Pm-3m YbPd(110) on Pnma YAlO3(001) by ML-r2SCAN+rVV10 (remark: this method failed a lab check) => interface separation energy 1.91 J m⁻²
tetragonal TiAlN2 (001) [rock salt (100)]/cubic Ge (100) stack by ML-r2SCAN+rVV10 (remark: this method failed a lab check) => interface separation energy 1.78 J m⁻²
rock-salt MgO (100)/orthorhombic Pt2Ge3 (100) stack by ML-r2SCAN+rVV10 (remark: this method failed a lab check) => interface separation energy 0.87 J m⁻²
tetragonal SrO2 (001)/defect chalcopyrite ZnAl2Se4 (100) stack by ML-r2SCAN+rVV10 (remark: this method failed a lab check) => interface separation energy 0.18 J m⁻²
trigonal Hf2N2S (0001)/trigonal CaMg2As2 (0001) stack by ML-r2SCAN+rVV10 (remark: this method failed a lab check) => interface separation energy 0.99 J m⁻²
hexagonal LaCu2 (10-11)/pyrite-type CuS2 (100) stack by ML-r2SCAN+rVV10 (remark: this method failed a lab check) => interface separation energy 3.13 J m⁻²
P4/nmm LaOCl(001) on Cc Cu2SiSe3(010) by ML-r2SCAN+rVV10 (remark: this method failed a lab check) => interface separation energy 0.27 J m⁻²
cubic TiCoSb (110)/marcasite-type CuSe2 (010) stack by ML-r2SCAN+rVV10 (remark: this method failed a lab check) => interface separation energy 2.12 J m⁻²
tetragonal BaO2 (001)/tetragonal HfO2 (100) stack by ML-r2SCAN+rVV10 (remark: this method failed a lab check) => interface separation energy 1.08 J m⁻²
CsCl-type NdZn (111)/cubic GaSb (110) stack by ML-r2SCAN+rVV10 (remark: this method failed a lab check) => interface separation energy 1.93 J m⁻²
fcc Cu (100)/cubic YN (100) stack by ML-r2SCAN+rVV10 (remark: this method failed a lab check) => interface separation energy 1.65 J m⁻²
orthorhombic La3TaO7 (110)/hexagonal CdSe (10-10) stack by ML-r2SCAN+rVV10 (remark: this method failed a lab check) => interface separation energy 0.85 J m⁻²